## Zn in Ag at 450 K
ML-DFT-r2SCAN results
free energy of segregation to grain boundaries: -0.1 eV

## Zn dissolved in Ni at 650 K
ML-DFT-r2SCAN results
free energy of segregation to grain boundaries: -0.2 eV

## Tc dissolved in Ru at 550 K
ML-DFT-r2SCAN results
free energy of segregation to grain boundaries: -0.1 eV

## La dissolved in Ni at 800 K
ML-DFT-r2SCAN results
free energy of segregation to grain boundaries: -2.2 eV

## Zr in Pt at 650 K
ML-DFT-r2SCAN results
free energy of segregation to grain boundaries: -0.2 eV

## Ba dissolved in Al at 550 K
ML-DFT-r2SCAN results
free energy of segregation to grain boundaries: -2.2 eV

## Hf in Cu at 800 K
ML-DFT-r2SCAN results
free energy of segregation to grain boundaries: -0.8 eV

## Cd dissolved in W at 400 K
ML-DFT-r2SCAN results
free energy of segregation to grain boundaries: -1.5 eV

## Ca dissolved in Cu at 750 K
ML-DFT-r2SCAN results
free energy of segregation to grain boundaries: -1.3 eV

## B dissolved in Co (hcp) at 650 K
ML-DFT-r2SCAN results
free energy of segregation to grain boundaries: -1.3 eV

## Sc dissolved in Rh at 500 K
ML-DFT-r2SCAN results
free energy of segregation to grain boundaries: -0.5 eV

## Ti in Pt at 650 K
ML-DFT-r2SCAN results
free energy of segregation to grain boundaries: 0.0 eV

## As dissolved in Au at 800 K
ML-DFT-r2SCAN results
free energy of segregation to grain boundaries: -0.4 eV

## Cl dissolved in Al at 600 K
ML-DFT-r2SCAN results
free energy of segregation to grain boundaries: -1.4 eV

## Tc dissolved in Au at 750 K
ML-DFT-r2SCAN results
free energy of segregation to grain boundaries: -0.1 eV

## C dissolved in Ru at 750 K
ML-DFT-r2SCAN results
free energy of segregation to grain boundaries: -1.1 eV